Estimated by a model fitted to DFT

Formula & System & Theory & Binding energy of the complex (positive = bound) for neutral defects [eV] \\
\hline
beta-gallium sesquioxide & Mo–Cr defect pair (Mo$_\text{Ga}$–Cr$_\text{i}$) & ML-predicted HSE06 & 0.54 \\